All results below come from a machine-learned surrogate that estimates what the named method would give; none is a calculation or measurement. Some random noise has been added.

In the surrogate r2SCAN description of the TiAl(101)-on-fluorite-type NiSi2(111) interface carrying 11.0 atoms of C per square nanometre (remark: not checked against measurements), the work of separation (relaxed separated slabs minus the joined interface, per unit area, with the impurity on its preferred side) is 1.97 J/m2.
Surrogate HSE06 | a single Si atom replacing Zr and P substituting for Zr on neighbouring sites in ZrO2 | binding energy (energy released when two neutral defects form a neutral pair) | about 2.00 eV
System: In(101) on B-ended CuAl2-type Mo2B(001) with 7.6 atoms of Cr per square nanometre where the two meet (remark: not checked against measurements); functional: surrogate r2SCAN; relaxed adhesion energy (work per area to split the interface, minimized over which surface keeps the impurity): 2.66 J/m2.
Based on surrogate r2SCAN, the dopant segregation energy (positive if the dopant prefers the semiconductor interior to every interface site) for one Mo atom in an interstitial position placed at the BaGe6-on-Si(001) interface (remark: an idealized interface) is estimated at -1.62 eV.
